Estimates for ideal, clean interfaces

film of AgMg(110) on rutile-type OsO2(110) by ML-estimated r2SCAN+rVV10 (remark: this method has passed no lab check, and failed one on pairs that react) -> work of separation W_sep 2.44 J m-2
hexagonal Pt2Ge(10-10)/NaCl-type InTe(100) by ML-estimated r2SCAN+rVV10 -> work of separation W_sep 1.53 J m-2
cubic AcH2(110)/2H delafossite AgAlO2(10-10) by ML-estimated r2SCAN+rVV10 (remark: this method failed a lab check: work of separation) -> work of separation W_sep 1.57 J m-2
Pnma LaLuO3(100) on Fd-3m ZnGa2O4(110) by ML-estimated r2SCAN+rVV10 -> work of separation W_sep 2.52 J m-2
Cmmm Ta5B6(010) on P63mc AlN(11-20) by ML-estimated r2SCAN+rVV10 (remark: this method failed a lab check: work of separation) -> work of separation W_sep 2.77 J m-2
face-centered cubic Pt(110)/orthorhombic Sr3Sn2O7(100) by ML-estimated r2SCAN+rVV10 (remark: this method failed a lab check: work of separation) -> work of separation W_sep 1.42 J m-2
cubic Sc4C3(110)/SiO2(100) [P4_12_12] by ML-estimated r2SCAN+rVV10 -> work of separation W_sep 3.28 J m-2
orthorhombic FeAl6(100)/tetragonal TiSb2(101) by ML-estimated r2SCAN+rVV10 -> work of separation W_sep 1.67 J m-2
hexagonal Sr(0001)/cubic SrS(100) by ML-estimated r2SCAN+rVV10 (remark: this method failed a lab check: work of separation) -> work of separation W_sep 0.47 J m-2
cubic BaNbO3(100)/orthorhombic Ni3B(001) by ML-estimated r2SCAN+rVV10 -> work of separation W_sep 2.57 J m-2
I41/amd YSi2(001) on P6/mmm NbAu2(10-10) by ML-estimated r2SCAN+rVV10 -> work of separation W_sep 4.03 J m-2
cubic BaMoO3(111)/cubic LaS(100) by ML-estimated r2SCAN+rVV10 -> work of separation W_sep 1.48 J m-2
hexagonal PtSb(10-10)/Cu3Au-type HfIr3(100) by ML-estimated r2SCAN+rVV10 -> work of separation W_sep 3 J m-2
orthorhombic SrSn(010)/trigonal V6C5(0001) by ML-estimated r2SCAN+rVV10 -> work of separation W_sep 1.85 J m-2
B2 LiTl(110)/corundum-type Cr2O3(01-12) by ML-estimated r2SCAN+rVV10 (remark: this method failed a lab check: work of separation) -> work of separation W_sep 1.57 J m-2
cubic TbHg(100)/hexagonal NbN(10-11) by ML-estimated r2SCAN+rVV10 -> work of separation W_sep 3.39 J m-2
L21 Co2MnGe(100)/cubic GaAs(100) by ML-estimated r2SCAN+rVV10 (remark: this method failed a lab check: work of separation) -> work of separation W_sep 3.08 J m-2
cubic BeSe(111)A/trigonal CaMg2As2(0001) by ML-estimated r2SCAN+rVV10 -> work of separation W_sep 0.75 J m-2
cubic Co2MnSi(110)/orthorhombic HfSi(001) by ML-estimated r2SCAN+rVV10 -> work of separation W_sep 3.13 J m-2
tetragonal BaSrTi2O6(100) [perovskite (110)]/hexagonal LiO(11-20) by ML-estimated r2SCAN+rVV10 -> work of separation W_sep 1.94 J m-2
L12 VRh3(110)/cubic LiBr(100) by ML-estimated r2SCAN+rVV10 (remark: this method failed a lab check: work of separation) -> work of separation W_sep 0.86 J m-2
cubic LaSe(100)/rhombohedral B6P(0001) by ML-estimated r2SCAN+rVV10 (remark: this method failed a lab check: work of separation) -> work of separation W_sep 2 J m-2
CrB-type TaB(111)/tetragonal TaRu(110) by ML-estimated r2SCAN+rVV10 -> work of separation W_sep 5.31 J m-2
NaCl-type ThSe(100)/orthorhombic OsP2(101) by ML-estimated r2SCAN+rVV10 (remark: this method failed a lab check: work of separation) -> work of separation W_sep 2.94 J m-2
body-centered cubic V(110)/orthorhombic perovskite BaPbO3(121) by ML-estimated r2SCAN+rVV10 (remark: this method failed a lab check: work of separation) -> work of separation W_sep 5.29 J m-2
film of Pb(111) on Si-terminated W5Si3-type W5Si3(110) by ML-estimated r2SCAN+rVV10 (remark: this method has passed no lab check, and failed one on pairs that react) -> work of separation W_sep 1.15 J m-2
β-Co(111)/orthorhombic Pt3Ge2(001) by ML-estimated r2SCAN+rVV10 -> work of separation W_sep 2.68 J m-2
tetragonal InGaSb2(112) [zincblende (110)]/B1 KI(110) by ML-estimated r2SCAN+rVV10 -> work of separation W_sep 0.2 J m-2
body-centered cubic K(100)/orthorhombic ScGe2(010) by ML-estimated r2SCAN+rVV10 -> work of separation W_sep 1.16 J m-2
rhombohedral RbSmO2(10-14)/orthorhombic perovskite YScO3(100) by ML-estimated r2SCAN+rVV10 -> work of separation W_sep 1.1 J m-2
face-centered cubic Pt(100)/rhombohedral B13C2(01-12) by ML-estimated r2SCAN+rVV10 -> work of separation W_sep 5.05 J m-2
Y(0001) on Ti-ended Ti3SiC2(0001) (312 MAX structure) by ML-estimated r2SCAN+rVV10 (remark: this method has passed no lab check, and failed one on pairs that react) -> work of separation W_sep 3.04 J m-2